* ZrZn on top of c-BN (110): ML-r2SCAN with HSE06 band edges (remark: this method failed a lab check) electron Schottky barrier 3.15 eV
* Mo3Si on top of 4H-SiC (0001): ML-r2SCAN with HSE06 band edges (remark: this method failed a lab check) electron Schottky barrier 1.18 eV
* ZrMo2 on AlN(10-10): ML-r2SCAN with HSE06 band edges (remark: this method failed a lab check) electron Schottky barrier 2.57 eV
* TiPt8 on Ge(110): ML-r2SCAN with HSE06 band edges (remark: this method failed a lab check) electron Schottky barrier 0.63 eV
* NbGa3 on AlAs(001): ML-r2SCAN with HSE06 band edges (remark: this method failed a lab check) electron Schottky barrier 0.76 eV
* TiRh3 on Cd2SeTe(110): ML-r2SCAN with HSE06 band edges (remark: this method failed a lab check) electron Schottky barrier -0.15 eV
* ScSn2 on top of c-BN (110): ML-r2SCAN with HSE06 band edges (remark: this method failed a lab check) electron Schottky barrier 2.49 eV
* Fe3N on top of InAlAs2 (001): ML-r2SCAN with HSE06 band edges (remark: this method failed a lab check) electron Schottky barrier 0.50 eV
* PdCu on top of AlGaN2 (10-10): ML-r2SCAN with HSE06 band edges (remark: this method failed a lab check) electron Schottky barrier 2.31 eV
* WB2 on top of Si (100), with Cl segregation: ML-r2SCAN with HSE06 band edges (remark: this method failed a lab check) electron Schottky barrier 0.48 eV
* ZrIr3 on top of Si (100): ML-r2SCAN with HSE06 band edges (remark: this method failed a lab check) electron Schottky barrier 0.47 eV
* PtSn on top of BAs (001): ML-r2SCAN with HSE06 band edges (remark: this method failed a lab check) electron Schottky barrier 1.39 eV
* TaPd3 on top of GaN (10-10): ML-r2SCAN with HSE06 band edges (remark: this method failed a lab check) electron Schottky barrier 0.83 eV
* CaAg on top of BeTe (001): ML-r2SCAN with HSE06 band edges (remark: this method failed a lab check) electron Schottky barrier 1.01 eV
* VSn2 on H-terminated diamond(110): ML-r2SCAN with HSE06 band edges (remark: this method failed a lab check) electron Schottky barrier 4.91 eV
* ZrC on 3C-SiC(110): ML-r2SCAN with HSE06 band edges (remark: this method failed a lab check) electron Schottky barrier 0.47 eV
* W5Si3 on top of Ge (100): ML-r2SCAN with HSE06 band edges (remark: this method failed a lab check) electron Schottky barrier 0.63 eV
* Zr2Ni on top of F-terminated diamond (100): ML-r2SCAN with HSE06 band edges (remark: this method failed a lab check) electron Schottky barrier 0.45 eV
* BeCo on top of Si (110), with Te segregation: ML-r2SCAN with HSE06 band edges (remark: this method failed a lab check) electron Schottky barrier 0.27 eV
* Y5Ge3 on SiGe(110): ML-r2SCAN with HSE06 band edges (remark: this method failed a lab check) electron Schottky barrier 0.53 eV
* YSe on top of AlN (0001): ML-r2SCAN with HSE06 band edges (remark: this method failed a lab check) electron Schottky barrier 1.18 eV
* TaB2 on top of α-Ga2O3 (0001): ML-r2SCAN with HSE06 band edges (remark: this method failed a lab check) electron Schottky barrier 0.54 eV
* HfCo2 on top of GaN (000-1): ML-r2SCAN with HSE06 band edges (remark: this method failed a lab check) electron Schottky barrier 0.95 eV
* Ir on top of AlGaSb2 (001): ML-r2SCAN with HSE06 band edges (remark: this method failed a lab check) electron Schottky barrier 0.55 eV
* Nb3In on top of CdSe (0001): ML-r2SCAN with HSE06 band edges (remark: this method failed a lab check) electron Schottky barrier -0.38 eV
* TiSe on top of α-Ga2O3 (0001): ML-r2SCAN with HSE06 band edges (remark: this method failed a lab check) electron Schottky barrier 0.22 eV
* ScCu on top of Si (100): ML-r2SCAN with HSE06 band edges (remark: this method failed a lab check) electron Schottky barrier 0.08 eV
* NbN on top of 6H-SiC (000-1): ML-r2SCAN with HSE06 band edges (remark: this method failed a lab check) electron Schottky barrier 1.09 eV
* BaSi on diamond(111): ML-r2SCAN with HSE06 band edges (remark: this method failed a lab check) electron Schottky barrier 3.80 eV
* WN on InP(001): ML-r2SCAN with HSE06 band edges (remark: this method failed a lab check) electron Schottky barrier 0.19 eV
* WRh3 on F-terminated diamond(110): ML-r2SCAN with HSE06 band edges (remark: this method failed a lab check) electron Schottky barrier 1.00 eV
* TiIr on top of CdS (0001): ML-r2SCAN with HSE06 band edges (remark: this method failed a lab check) electron Schottky barrier -0.14 eV